A fitted model's guesses for real and hypothetical materials (not first-principles results):

When Bi3Y4Si in Cmmm is calculated with ML-r²SCAN+rVV10, the color coordinate L* is 67.
When SrY2Pd3Al3 in Amm2 is calculated with ML-r2SCAN, the color coordinate L* is 77.
We ran ML-r2SCAN on GaMoY in P63/mmc and found that its color coordinate L* is 79.
We ran ML-r2SCAN on In5Th4Pt in P4/mmm and found that its color coordinate L* is 82.